Estimates from a network trained on simulations for materials that may not exist (not first-principles results).

- glassy Co63Hf7P5C25 (at.%): ML-r²SCAN (remark: a learned potential made the glass) formation energy 0.1 eV/atom
- ZnTe (001)/HfB2 interface: ML-r²SCAN with HSE06 band edges (remark: this method failed a lab check) electron barrier 1.1 eV
- Ti4V3AsO18 (Cmc2_1): ML-r²SCAN estimated band gap 2.2 eV
- Sr0.5Ba0.5TiO3/LaLu0.25Al0.75O3 heterojunction, (001) orientation, at the in-plane lattice constant of YInO3: an ML model of a dielectric-dependent hybrid with spin–orbit coupling (remark: this method failed a lab check) hole barrier from the first layer into the second 0.1 eV
- LaGaO3/BiAl0.25Sc0.75O3 on PbZr0.75Sn0.25O3(001): an ML model of a dielectric-dependent hybrid with spin–orbit coupling (remark: this method failed a lab check) hole barrier from the first layer into the second -0.7 eV
- Si0.49Al0.34Y0.11B0.06O0.78N0.64 glass: ML-r²SCAN+rVV10 (remark: a learned potential made the glass) formation energy -2.2 eV/atom
- CaBi2SiO6 (Cmc21): ML-r²SCAN+rVV10 shear modulus 40 GPa
- TaNiMoOs2Au (F222): ML-r²SCAN bulk modulus 281 GPa
- Al2SiTe (I-42d): ML-r²SCAN+rVV10 mean lattice thermal conductivity with one isotope of each element at 300 K by the Boltzmann equation in r2SCAN 17 W/(m K)
- Ca5Tc2Sn2O13 (P21/c): ML-r²SCAN, quasi-harmonic to first order mean linear thermal expansion at 300 K by r2SCAN 8 10⁻⁶/K
- YK(AsO4)2 (C2): ML-r²SCAN+U formation energy -1.9 eV/atom
- Rb12Tl8Si5O20 (Cmc21): ML-r²SCAN bulk modulus 28 GPa
- Na2SnO3 (C2/c): ML-r²SCAN bulk modulus 95 GPa
- ordered In0.75Al0.25P (I-42m), neutral vacant Al site, Al-rich chemical potentials: ML-r²SCAN formation energy 5.3 eV
- CdTe/Hg0.5Zn0.0625Cd0.4375Te on In0.75Al0.25Sb(110): ML-HSE06 with spin–orbit coupling (remark: this method failed a lab check) hole barrier from the first layer into the second -0.3 eV
- La4ThSe2 (Cmcm): ML-r²SCAN+rVV10 shear modulus 24 GPa
- Pb6Se5S (C2/m): ML-r²SCAN (remark: without LO-TO splitting) highest zone-center phonon 157 cm-1
- Ba4Mg3ZnSn4 (Cc): ML-r²SCAN electron effective mass 0.5 m_e
- Ag3HfSc3S8 (R-3m): ML-r²SCAN electron effective mass 1.0 m_e
- bcc elemental chromium, isolated Rh impurity: ML-r²SCAN heat of solution from its element 0.2 eV
- amorphous Ge21Ba53Se26: ML-r²SCAN+rVV10 (remark: a learned potential made the glass) density 5.0 g/cm³
- AlN (10-10) covered by AlNbO4 (001): ML-r²SCAN+rVV10 with HSE06 band edges valence offset (film less substrate) -1.9 eV
- crystalline W3TiN4 deposited on a-HfSiO4: ML-r²SCAN (remark: a learned potential made the glass; this method failed a lab check) effective work function 5.0 eV
- PdCoO2 (01-12)/Pd7Se2 (100): ML-r²SCAN+rVV10 (remark: this method failed a lab check) work of separation 1.8 J/m²